Estimates, from a fitted model

Columns: ML-estimated room-temperature thermal conductivity [W m⁻¹ K⁻¹]; ML-estimated volume per atom [Å³]; ML-estimated bulk modulus B [GPa]; ML-estimated Debye temperature [kelvin]
Mn0.97Fe0.02Ba0.005C0.97Zr0.03O3: 4.2 10.45 111 508
Sc2Se3: 2.9 23.9 56 297
PtSn2Se4S2: 3.1 23.3 40.3 207
La0.0448Zr1.0752Ir0.98Sb0.9: 6.4 20.5 157 287
SrSe3: 1.2 26.2 37.0 215
Mg2Ge0.24Si0.76: 4.0 21.4 55 548
Be2CaSb2: 7.3 21.7 57 320
Eu3ZnH3Cl5: 1.6 20.5 33.5 229
B0.94Ga0.06P: 140 12.28 160 895
YLaRb2Cl8: 0.9 30.3 22.4 191
AsCoHf: 6.3 14.93 176 374
Cd2Ge (No. 225): 18 22.8 59 230
CePSe2O: 1.2 22.5 50 221
Zn0.7Be0.3Se (No. 216): 5.8 20.9 72 306
Zr0.76Nb0.24FeSb: 5.2 18.15 131 339
WGa6Ca4O16: 2.4 14.61 85 362